{"compound": "cubic potassium hexafluorosilicate (110) grown on orthorhombic barium titanate (010)", "method": "ML-r²SCAN+rVV10 with HSE06 band edges", "valence-band offset (film minus the substrate) [eV]": -3.86}
{"compound": "stannite Cu2CdSnTe4(101) grown on tetragonal platinum(II) sulfide (101)", "method": "ML-r²SCAN+rVV10 with HSE06 band edges", "valence-band offset (film minus the substrate) [eV]": 0.45}
{"compound": "cubic cadmium sulfide (110) grown on cubic rubidium oxide (110)", "method": "ML-r²SCAN+rVV10 with HSE06 band edges", "valence-band offset (film minus the substrate) [eV]": -1.17}
{"compound": "rhombohedral Bi2GeTe4(0001) grown on trigonal neodymium oxyselenide (0001)", "method": "ML-r²SCAN+rVV10 with HSE06 band edges", "remark": "4f levels left out", "valence-band offset (film minus the substrate) [eV]": -0.23}
{"compound": "P21/m ZrS3(001) on P21/m HfSe3(001)", "method": "ML-r²SCAN+rVV10 with HSE06 band edges", "valence-band offset (film minus the substrate) [eV]": -0.97}
{"compound": "rock-salt magnesium oxide (100) grown on tetragonal tristrontium silicate (100)", "method": "ML-r²SCAN+rVV10 with HSE06 band edges", "valence-band offset (film minus the substrate) [eV]": -0.98}
{"compound": "cubic sodium selenide (110) grown on α-CdP2(010)", "method": "ML-r²SCAN+rVV10 with HSE06 band edges", "valence-band offset (film minus the substrate) [eV]": -1.41}
{"compound": "Pn-3m SiC2N4(110) on Fm-3m KCl(100)", "method": "ML-r²SCAN+rVV10 with HSE06 band edges", "valence-band offset (film minus the substrate) [eV]": 0.06}